Surrogate-model predictions

Calculations on ScNi2(100) (Fd-3m)/RbCl(100) (Fm-3m) with ML-predicted r²SCAN+rVV10 (remark: this method failed a lab check: work of separation) yield a work of separation of 0.88 J/m^2.